# Surrogate-model predictions for possibly hypothetical materials (not calculations)

When In4P3 (Pnma) is calculated with ML-DFT-r2SCAN, the lowest plasmon energy ħω_pl is 14.1 eV.
We ran ML-DFT-r2SCAN on MgNi5 (P-62m) and found that its lowest plasmon energy ħω_pl is 10.0 eV.
When tetragonal Cu$_4$Rh$_3$ (I4/mmm) is calculated with ML-DFT-r2SCAN, the lowest plasmon energy ħω_pl is 12.5 eV.
We ran ML-DFT-r2SCAN on rhombohedral Ga$_3$Al$_3$Mn$_2$P (R3m) and found that its lowest plasmon energy ħω_pl is 17.1 eV.